Estimated by a model fitted to DFT

Calculations on I-43d Y2C3(100) on P4/nmm LaSF(101) with ML-estimated r2SCAN+rVV10 (remark: this method failed a lab check: work of separation) yield a work of separation of 1.6 J/m².
With ML-estimated r2SCAN+rVV10, we obtain for P63/mmc WB2(0001) on P63/mmc Mg(10-10) a work of separation of 3.4 J/m².
Calculations on a tetragonal Sn (101)/full-Heusler Co$_{2}$MnAl (111) stack with ML-estimated r2SCAN+rVV10 yield a work of separation of 3.1 J/m².
With ML-estimated r2SCAN+rVV10, we obtain for Ag (001) on top of YAlO$_{3}$ (100) (remark: this method failed a lab check: a work of adhesion's change between two substrates) a work of separation of 0.9 J/m².
Calculations on an orthorhombic Pt$_{2}$Ge$_{3}$ (100)/cubic Rb$_{2}$PbCl$_{6}$ (111) stack with ML-estimated r2SCAN+rVV10 (remark: this method failed a lab check: work of separation) yield a work of separation of 1.7 J/m².
With ML-estimated r2SCAN+rVV10, we obtain for a NaCl-type HoS (100)/orthorhombic CuSe$_{2}$ (001) stack a work of separation of 1.4 J/m².
With ML-estimated r2SCAN+rVV10, we obtain for a cubic LuS (100)/orthorhombic Y$_{4}$C$_{5}$ (010) stack a work of separation of 2.5 J/m².
With ML-estimated r2SCAN+rVV10, we obtain for a cubic Mo$_{3}$Si (110)/trigonal SiO$_{2}$ (01$\bar{1}$1) stack (remark: this method failed a lab check: work of separation) a work of separation of 2.6 J/m².
With ML-estimated r2SCAN+rVV10, we obtain for a FeSi-type PdGa (110)/full-Heusler Co$_{2}$FeAl (110) stack a work of separation of 3.5 J/m².
With ML-estimated r2SCAN+rVV10, we obtain for P63/mmc Ta2GaC(0001) on P21/m Ir4Si5(100) a work of separation of 4.1 J/m².
With ML-estimated r2SCAN+rVV10, we obtain for an orthorhombic TiSi (210)/orthorhombic NiSi (011) stack a work of separation of 2.9 J/m².
Calculations on Cu$_{3}$Au (111) on top of α-cristobalite-structured SiO$_{2}$ (101) with ML-estimated r2SCAN+rVV10 (remark: this method failed a lab check: a work of adhesion's change between two substrates) yield a work of separation of 0.3 J/m².
With ML-estimated r2SCAN+rVV10, we obtain for Ir(001) on WO3(−101) (monoclinic tungsten trioxide structure) (remark: this method failed a lab check: a work of adhesion's change between two substrates) a work of separation of 0.8 J/m².
Calculations on a tetragonal ZrH$_{2}$ (101)/tetragonal TaRu (101) stack with ML-estimated r2SCAN+rVV10 yield a work of separation of 3.3 J/m².
Calculations on P63/mmc Os(0001) on Pbcn W2C(010) with ML-estimated r2SCAN+rVV10 yield a work of separation of 5.7 J/m².
With ML-estimated r2SCAN+rVV10, we obtain for Fm-3m K2Te(111) on Fd-3m Co3O4(111) a work of separation of 1.2 J/m².
With ML-estimated r2SCAN+rVV10, we obtain for a cementite-type Cr$_{3}$C (010)/hexagonal CuS (0001) stack a work of separation of 4.1 J/m².
Calculations on a trigonal BeF$_{2}$ (10$\bar{1}$1)/orthorhombic PbBr$_{2}$ (100) stack with ML-estimated r2SCAN+rVV10 yield a work of separation of 0.3 J/m².
Calculations on a CrB-type TaB (010)/orthorhombic FeB (001) stack with ML-estimated r2SCAN+rVV10 yield a work of separation of 4.4 J/m².
With ML-estimated r2SCAN+rVV10, we obtain for a cubic MgAu (111)/B2 TmTl (111) stack a work of separation of 2.2 J/m².
Calculations on RuAl (110) on top of N-terminated Ti$_{3}$AlN (001) with ML-estimated r2SCAN+rVV10 (remark: this method has passed no lab check, and failed one on pairs that react) yield a work of separation of 3.8 J/m².
With ML-estimated r2SCAN+rVV10, we obtain for a cubic LaRh$_{2}$ (111)/cubic YB$_{12}$ (111) stack a work of separation of 4.5 J/m².
Calculations on a tetragonal Mo$_{2}$N (100)/α-Li$_{3}$N (10$\bar{1}$0) stack with ML-estimated r2SCAN+rVV10 (remark: this method failed a lab check: work of separation) yield a work of separation of 1.5 J/m².
Calculations on a cubic Nb$_{3}$Sn (110)/cubic FeRh (110) stack with ML-estimated r2SCAN+rVV10 yield a work of separation of 4.4 J/m².